crystal	functional	electron barrier [eV]
Au(111)/LiF(110) (rock salt structure) interface	ML-r²SCAN+rVV10 with HSE06 band edges	6.57
Al(001) on La2SiO5(100) (X1 oxyorthosilicate structure)	ML-r²SCAN+rVV10 with HSE06 band edges	2.00
Cu(111)/LaInO3(100) (orthorhombic perovskite structure) interface	ML-r²SCAN+rVV10 with HSE06 band edges	1.58
Os(0001) on Ca-ended CaTiO3(010) (orthorhombic perovskite structure)	ML-r²SCAN+rVV10 with HSE06 band edges	1.15